Surrogate-model predictions

At the ML-estimated r²SCAN+rVV10 level, Fd-3m Bi2Ir2O7(111) on P3221 CaIr2P2(10-10) (remark: this method failed a lab check: work of separation) shows a work of separation of 2.03 J/m².
At the ML-estimated r²SCAN+rVV10 level, tetragonal Pt3Ge(101) on monoclinic Ta2O5(100) (remark: this method failed a lab check: work of separation) shows a work of separation of 1.02 J/m².
According to ML-estimated r²SCAN+rVV10, body-centered cubic Ta(100) on tetragonal Sr2Nb5O9(001) has a work of separation of 2.38 J/m².
According to ML-estimated r²SCAN+rVV10, monoclinic Ta2Te3(20-1) on tetragonal SrMoO4(101) (remark: this method failed a lab check: work of separation) has a work of separation of 0.33 J/m².
According to ML-estimated r²SCAN+rVV10, hexagonal TaS2(0001) on cubic InAs(110) (remark: this method failed a lab check: work of separation) has a work of separation of 0.36 J/m².
According to ML-estimated r²SCAN+rVV10, cubic BeS(110) on cubic Li2AgSb(110) has a work of separation of 0.55 J/m².
According to ML-estimated r²SCAN+rVV10, CsCl-type ErMg(100) on tetragonal Rb2HgO2(001) (remark: this method failed a lab check: work of separation) has a work of separation of 1.07 J/m².
According to ML-estimated r²SCAN+rVV10, Im-3m Ta(110) on P63/mmc Zr2InN(10-10) has a work of separation of 2.1 J/m².